formula & theory & valence offset (film less substrate) [eV] \\
\hline
InGaAs2(112) [zincblende (110)]/rhombohedral MoS2(0001) heterostructure & ML-r2SCAN+rVV10 with HSE06 band edges & 0.59 \\
P21/c Pb2O3(10-1) on Pnnm OsP2(101) & ML-r2SCAN+rVV10 with HSE06 band edges & -1.06 \\
RuSi(110)/NaBr(110) heterostructure & ML-r2SCAN+rVV10 with HSE06 band edges & 3.04 \\
Bi2GeTe4(0001)/RbAgO(110) heterostructure & ML-r2SCAN+rVV10 with HSE06 band edges & 0.04 \\
CaWO4(001)/rhombohedral Ga2O3(01-12) heterostructure & ML-r2SCAN+rVV10 with HSE06 band edges & -0.62 \\
LiTaO3(11-20)/FeSi(110) heterostructure & ML-r2SCAN+rVV10 with HSE06 band edges & -3.72 \\
cubic ZnS(100)/AlGaAs2(100) [zincblende (110)] heterostructure & ML-r2SCAN+rVV10 with HSE06 band edges & -1.26 \\
tetragonal BaTiO3(100)/Ce2N2Se(01-11) heterostructure & ML-r2SCAN+rVV10 with HSE06 band edges & -1.63 \\
Pnma SrV2O6(001) on C2/c Bi2Se3O10(100) & ML-r2SCAN+rVV10 with HSE06 band edges & 0.06 \\
PbS(100)/CuGaSe2(101) heterostructure & ML-r2SCAN+rVV10 with HSE06 band edges & 0.29 \\
cubic ZnS(111)A/FeSe2(010) heterostructure, lattice match 3 & ML-r2SCAN+rVV10 with HSE06 band edges & -1.04 \\
Sc2Se3(001)/CaBr2(110) heterostructure, lattice match 2 & ML-r2SCAN+rVV10 with HSE06 band edges & 2.25 \\
trigonal SiO2(10-10)/Li3P(10-11) heterostructure, lattice match 3 & ML-r2SCAN+rVV10 with HSE06 band edges & -4.24 \\
Ba2ZnO3(010)/Ba2TiSi2O8(100) heterostructure & ML-r2SCAN+rVV10 with HSE06 band edges & 2.24 \\
Cu2ZnGeS4(110)/TeO3(11-20) heterostructure & ML-r2SCAN+rVV10 with HSE06 band edges & 2.65 \\
Aea2 Si2CN4(100) on Pnma GeSe(100), fit 2 & ML-r2SCAN+rVV10 with HSE06 band edges & -1.95 \\
Pnma Ca2Si(100) on I41/a BaWO4(001) & ML-r2SCAN+rVV10 with HSE06 band edges & 5.53 \\
RuGe(110)/BaSe(100) heterostructure & ML-r2SCAN+rVV10 with HSE06 band edges & 1.52 \\
I4/mmm CsAuCl3(100) on Fm-3m Na2S(111) & ML-r2SCAN+rVV10 with HSE06 band edges & -0.47 \\
Sr2B2O5(100)/SrBi2Ta2O9(100) heterostructure & ML-r2SCAN+rVV10 with HSE06 band edges & 0.26 \\
RuSe2(100)/Xe(100) heterostructure & ML-r2SCAN+rVV10 with HSE06 band edges & 2.88 \\
Rb2Se(111)/rhombohedral Al2O3(01-12) heterostructure & ML-r2SCAN+rVV10 with HSE06 band edges & 2.74 \\
GeSb2Te4(0001)/LiNbO3(11-20) heterostructure & ML-r2SCAN+rVV10 with HSE06 band edges & 3.77 \\
LaCuOS(102)/K2O(110) heterostructure, lattice match 2 & ML-r2SCAN+rVV10 with HSE06 band edges & 0.80 \\